compound & space group & case & method & remark & result \\
\hline
(001) orthorhombic HfIrAl2 surface & Cmcm, no. 63 & - & ML-RPBE & - & E_ads(H) from RPBE -0.7 eV \\
BaTi2S5 & C2/m & (001) surface, from the bulk band edges & ML-DFT (r2SCAN) & - & E_vac − E_VBM 3.9 eV \\
triclinic Sr9Nb10O30 & P-1, no. 2 & - & ML-hybrid DFT (HSE06) & - & heat of formation -2.9 eV per atom \\
triclinic Na3Mg2MnBiSb2 & P-1, no. 2 & - & ML-r2SCAN+rVV10 & - & hole effective mass 0.9 m_0 \\
RhTe2–1L-PbI2 interface & - & - & ML-r2SCAN+rVV10 & - & unrelaxed W_sep 0.2 J/m2 \\
monoclinic ordered WSe0.5S1.5 & Pm, no. 6 & substitutional Zn impurity at the S site (ZnS), at the allowed chemical potentials that minimize its formation energy & ML-r2SCAN+rVV10 with HSE06 band edges & further charges may be stable & defect formation energy E^f for a mid-gap Fermi level 2.8 eV \\
monoclinic Cs2Si2Se5 & C2/c, no. 15 & - & ML-r2SCAN+rVV10 & - & shear modulus 6 GPa \\
orthorhombic La6Au2Zn & Immm, no. 71 & - & ML-DFT (r2SCAN) & - & B0 41 GPa \\
orthorhombic LiGeP3As4 & Pbam, no. 55 & - & ML-GW (G₀W₀@r2SCAN) & - & predicted band-gap energy 1.8 eV \\
monoclinic GePdBrCl5 & Cc, no. 9 & - & ML-hybrid DFT (HSE06) & - & predicted band-gap energy 2.9 eV \\
orthorhombic KCa(BH4)3 & Pna21, no. 33 & - & ML-DFT (r2SCAN) & - & optical permittivity ε_opt 2.4 \\
P63/mmc BN (0001) with a R-3m Bi (01-12) overlayer & - & - & ML-r2SCAN+rVV10 & this method failed a lab check & work of separation W_sep 0.3 J/m2 \\